According to ML-DFT (r2SCAN), Rh$_8$Pt$_{27}$Ni$_9$TiHf$_3$ (P4/mmm, no. 123) has a colour CIELAB (L*) of 84.7.
According to ML-DFT (r2SCAN), Nb$_2$Al$_3$P$_4$Au$_8$ (P6$_3$/mmc, no. 194) has a daylight through a 10 nm film of 21.4 %.